MgBa2N2 in #166, (0001) surface, from the bulk band edges by ML-HSE06 hybrid DFT => electron affinity 1.10 eV
Ra3Ag2O8 in #166, (01-12) surface, from the bulk band edges by ML-HSE06 hybrid DFT => electron affinity 2.95 eV